## Li3GeSb3Te7 in R3
ML-r2SCAN meta-GGA results
formation energy per atom: -0.43 eV/atom